Rough figures, taken from calculations and perturbed at random

wurtzite ZnO, nearest-neighbour configuration of an extra H atom between lattice sites and the S-on-O substitution
functional: approximate HSE06
complex binding energy with E_F at mid-gap: 0.14 eV

monoclinic ZrO2, nearest-neighbour pair of a single Hf atom replacing Zr and one F atom in place of a host O atom
functional: approximate HSE06
binding energy (positive if they attract) (between neutral defects): -0.03 eV

InGaZnO4 (P2/m), vacancy on the O sublattice next to the O monovacancy, an ordered alloy
functional: approximate HSE06
binding energy of the 0 complex: -0.06 eV

rutile SnO2, N on O's site next to interstitial H
functional: approximate HSE06
charge-neutral pair binding energy: 2.5 eV

diamond cubic Si (Fd-3m), Au on Si's site next to In on Si's site
functional: approximate HSE06
energy lowering upon pairing, Au_Si(+1) + In_Si(-1) → Au_Si–In_Si(0): 1.51 eV

β-Ga2O3 (C2/m), Al_Ga-Fe_Ga pair
functional: approximate HSE06
association energy for Al_Ga(0) + Fe_Ga(+1) → Al_Ga–Fe_Ga(+1): -0.07 eV

α-Al2O3 (R-3c), 1NN complex of Mg on the Al sublattice with C at a site normally held by Al
functional: approximate HSE06
energy released by the reaction C_Al(+1) + Mg_Al(0) → C_Al–Mg_Al(+1): 0.82 eV

monoclinic HfO2 (P21/c), Nb_Hf-V_O pair
functional: approximate HSE06
binding energy (positive if they attract) (Nb_Hf(0) + v_O(+1) → Nb_Hf–v_O(+1)): 0.74 eV

zinc-blende GaAs (F-43m), complex of an O atom occupying an As site and Si in place of one Ga atom
functional: approximate HSE06
remark: O_As–Si_Ga(-2) has rearranged away from the named sites; the host may rearrange around O_As(-1)
association energy for O_As(-1) + Si_Ga(+1) + 2 e⁻ → O_As–Si_Ga(-2): 1.17 eV

β-Si3N4, complex of the O_N substitutional defect and Si on the N sublattice at nearest-neighbour separation
functional: approximate HSE06
association energy for O_N(+1) + Si_N(+1) → O_N–Si_N(+2): -0.62 eV

wurtzite AlN (P63mc), vacancy on the Al site paired with a V_N vacancy
functional: approximate HSE06
remark: v_Al can rearrange into a lower defect
binding energy (positive if they attract) (v_Al(+1) + v_N(+2) → v_Al–v_N(+3)): 2.53 eV

hexagonal La2O3 (P-3m1), one H atom in an interstitial position as a nearest neighbour of one H atom in an interstitial position
functional: approximate HSE06
binding energy of the -2 complex: -0.33 eV

zinc-blende InP (F-43m), nearest-neighbor pair of an oxygen atom occupying a phosphorus site and nitrogen substituting for phosphorus
functional: approximate HSE06
binding energy (positive if they attract) (N_P(0) + O_P(0) → N_P–O_P(0)): -0.15 eV

C (Fd-3m), Sn at a C site beside Si in place of one C atom
functional: approximate HSE06
defect-pair binding energy for Si_C(0) + Sn_C(0) + h⁺ → Si_C–Sn_C(+1): -2.28 eV

wurtzite GaN (P63mc), In_Ga-V_N pair
functional: approximate HSE06
fixed-charge binding energy (q = +2): 0.41 eV

alpha-quartz SiO2 (P3221), nearest-neighbor pair of a K interstitial and a Ga atom occupying a Si site
functional: approximate HSE06
binding energy (attraction positive) for Ga_Si(-1) + K_i(+1) → Ga_Si–K_i(0): 1.75 eV

bixbyite Sc2O3, Mg_Sc-Mg_Sc pair
functional: approximate HSE06
neutral binding energy: 0.14 eV

zinc-blende ZnSe, N on Se's site next to a vacancy of Se
functional: approximate HSE06
binding energy with pair and constituents neutral: 1.74 eV

bulk 2H-WSe2, N replacing a Se atom paired with a Re_W substitution
functional: approximate HSE06
remark: the donor level of Re_W is probably too deep
equilibrium binding energy at the conduction band's bottom: -0.1 eV

4H-SiC (P63mc), Al_Si-Al_Si complex
functional: approximate HSE06
binding energy at E_F = mid-gap: -0.5 eV

ZnTe (F-43m), vacancy of Te next to a vacancy of Te
functional: approximate HSE06
remark: v_Te–v_Te can rearrange into a lower defect; v_Te can rearrange into a lower defect
neutral-state association energy: 0.43 eV

Hf0.5Zr0.5O2 in hafnia's polar orthorhombic form, with Hf and Zr in alternate (001) planes, nearest-neighbour configuration of the F-on-O substitution and a single Ta atom replacing Hf
functional: approximate HSE06
remark: F_O–Ta_Hf(-6) may not be converged; some electrons of F_O–Ta_Hf(-6) may be the host's own; some electrons of Ta_Hf(-4) may be the host's own
binding energy with the Fermi level at the conduction band's bottom: 0.32 eV

germanium, complex of Sb on the Ge site and an extra, interstitial H atom
functional: approximate HSE06
equilibrium binding energy at the valence band's top: -0.29 eV

Si2N2O (Cmc21), P-on-Si substitution immediately neighbouring the P_Si substitutional defect
functional: approximate HSE06
binding energy (attraction positive) for P_Si(+1) + P_Si(+1) → P_Si–P_Si(+2): -0.64 eV

zinc-blende GaSb (F-43m), Te on Sb's site next to Te on Sb's site
functional: approximate HSE06
neutral binding energy: -0.49 eV

zinc-blende BAs, V_B defect adjacent to interstitial H
functional: approximate HSE06
charge-conserving binding energy for v_B(0) + H_i(0) → v_B–H_i(0): 2.7 eV